The following values are all machine-learning estimates of the named functional's results, rather than calculations or measurements. Some random noise has been added.

Entry for Pd(111)/HfO2(101) (tetragonal zirconia structure) with fluorine impurities at 1.1e15 cm⁻² between film and substrate (remark: not checked against measurements): ML-predicted DFT (r2SCAN) impurity-modified work of separation = 1.54 J m-2.
Within ML-predicted DFT (r2SCAN), the relaxed separation energy per unit area for VB(111) (CrB type) coated with Sc(0001), with 6.9e14 sulfur atoms per square centimetre at the boundary (remark: not checked against measurements) comes to 3.5 J m-2.
Next is a layer of CuPd(110) on a substrate of PbF2(111) (fluorite type) with manganese at 0.25 monolayer coverage sandwiched between them (remark: not checked against measurements), where ML-predicted DFT (r2SCAN) puts the interfacial work of separation at about 0.7 J m-2.
For W(110)/TaN(10-10) (tungsten carbide structure) with 4.7 oxygen atoms per square nanometre between film and substrate (remark: not checked against measurements), the ML-predicted DFT (r2SCAN) work of separation (relaxed separated slabs minus the joined interface, per unit area, with the impurity on its preferred side) is about 0.85 J m-2.
Result for a film of Ag(001) on PtCoO2(01-12) (delafossite type) with titanium at an areal density of 11.6 nm^-2 at the interface (remark: this method has passed no lab check, and failed one on pairs that react), ML-predicted r2SCAN+rVV10 level, relaxed interfacial work of separation: 2.77 J m-2.
Checked the ML-predicted r2SCAN+rVV10 relaxed adhesion energy (work per area to split the interface, minimized over which surface keeps the impurity) for the Ni(111)/ZrO2(100) (polar orthorhombic hafnia structure) interface after the addition of carbon at an areal density of 5.2 nm^-2 (remark: this method failed a lab check: a work of adhesion's change between two substrates) and got about 1.2 J m-2.
If ML-predicted r2SCAN+rVV10 is used for Pb(111) on Sr-terminated SrVO3(001) (cubic perovskite type) with 2.7 atoms of carbon per square nanometre trapped beneath the film (remark: this method has passed no lab check, and failed one on pairs that react), the resulting work of separation (relaxed, with the impurity staying on whichever surface gives the lower energy) is 0.7 J m-2.
Within ML-predicted r2SCAN+rVV10, the relaxed adhesion energy (work per area to split the interface, minimized over which surface keeps the impurity) for In(101) in contact with C-terminated WC(0001) (tungsten carbide type) across an interface containing 3.0 titanium atoms per square nanometre (remark: this method has passed no lab check, and failed one on pairs that react) comes to about 2.1 J m-2.
The relaxed film-substrate work of separation for Sn(100) on TiSi2(010) (C54 structure) with nitrogen at 4.9 atoms per nm² trapped beneath the film (remark: this method has passed no lab check, and failed one on pairs that react), according to ML-predicted r2SCAN+rVV10, is 1.3 J m-2.
System: a film of Cu(111) on B-terminated TaB2(0001) (aluminium diboride type) with 1/2 ML of boron at the interface (remark: not checked against measurements); functional: ML-predicted DFT (r2SCAN); work of adhesion (energy per area to part the interface into relaxed surfaces, leaving the impurity where the energy is lower): about 1.70 J m-2.
Using ML-predicted DFT (r2SCAN), we find that the interfacial work of separation for the Tl(0001)-on-Al-terminated AlB2(0001) (aluminium diboride type) interface carrying 1.4 oxygen atoms per square nanometre (remark: not checked against measurements) is 1.1 J m-2.
The ML-predicted r2SCAN+rVV10 prediction for the relaxed interfacial work of separation of an interface holding an amount of phosphorus equivalent to 0.92 ML between W(110) and LaAlO3(11-20) (rhombohedral perovskite type) (remark: this method failed a lab check: a work of adhesion's change between two substrates) is 0.6 J m-2.
Modelling Ag(111)/W2C(111) (ζ-Fe2N type) with an amount of oxygen equivalent to 0.54 ML between film and substrate (remark: not checked against measurements) with ML-predicted DFT (r2SCAN), one finds that the impurity-modified work of separation is 0.4 J m-2.
The ML-predicted DFT (r2SCAN) prediction for the impurity-modified work of separation of the Os(0001)/PtCoO2(01-12) (delafossite type) interface with nitrogen at an areal density of 7.2 nm^-2 (remark: not checked against measurements) is 1.05 J m-2.
We report the ML-predicted DFT (r2SCAN) relaxed separation energy per unit area for the Pd(001)/Li3PO4(010) (lithiophosphate type) interface with sulfur at 13.7 atoms per nm² (remark: not checked against measurements) as about 0.1 J m-2.
For Rh(111) in contact with Al2O3(0001) (corundum structure) across an interface containing hydrogen at a coverage of 2/3 ML (remark: not checked against measurements), ML-predicted DFT (r2SCAN) gives the interfacial work of separation (both surfaces relaxed, impurity retained by the one that binds it more strongly) as about 0.38 J m-2.
This section concerns Au(001) on Sc2O3(110) (bixbyite type) with an amount of oxygen equivalent to 1.12 ML where the two meet (remark: not checked against measurements), whose film-substrate work of separation (including relaxation, with the impurity remaining on the surface where it is more stable) in ML-predicted DFT (r2SCAN) is 0.62 J m-2.
